Estimates, from a fitted model

Per our discussion, Hf3Zr2Si3C2 has an ML-estimated linear thermal expansion coefficient of 10.9 10⁻⁶/K.

Per our discussion, Pb0.92Cd0.08Te has an ML-estimated linear thermal expansion coefficient of 23.5 10⁻⁶/K.

Per our discussion, PPdF has an ML-estimated linear thermal expansion coefficient of 27.0 10⁻⁶/K.